Learned estimates of DFT results for real and hypothetical materials (not first-principles results).

Crystal; Space group; Method; Result
SnGa4Bi3Zn2; P-4m2, tetragonal; ML-r²SCAN; reflectivity (633 nm) 75.3 %
TaY3; Imm2, orthorhombic; ML-r²SCAN; interband contribution to ε2 at 1.5 eV 22.4
Sr4RuNbO8; Cmmm; ML-r²SCAN; minimum lattice thermal conductivity 1.24 W m⁻¹ K⁻¹
Ni2SmP2; I4/mmm, tetragonal; ML-r²SCAN; reflectivity (450 nm) 42.8 %